Estimated by a model fitted to DFT

formula	method	remark	interfacial work of separation [J m⁻²]
rhombohedral SrCN2 (01-12) with a hexagonal MnTe (0001) overlayer	estimated r²SCAN+rVV10	-	0.31
trigonal CaCd2Sb2 (0001) with a tetragonal CdAs2 (100) overlayer	estimated r²SCAN+rVV10	-	0.85
Fm-3m Pd(110) on P63/mmc YSF(0001)	estimated r²SCAN+rVV10	this method failed a lab check: work of separation	0.7
cubic ThP (100) with a cubic Ag (110) overlayer	estimated r²SCAN+rVV10	-	1.83
P-3m1 Zr5Te6(11-20) on Fm-3m PbS(111)	estimated r²SCAN+rVV10	this method failed a lab check: work of separation	0.83
orthorhombic YFeO3 (110) with a cubic LaH2 (111) overlayer	estimated r²SCAN+rVV10	this method failed a lab check: work of separation	1.73
Pm-3n Nb3Au(100) on P4/nmm LaCuOS(102)	estimated r²SCAN+rVV10	this method failed a lab check: work of separation	2.11
R-3m CdCl2(0001) on P63/mmc InGaO3(10-12)	estimated r²SCAN+rVV10	-	0.27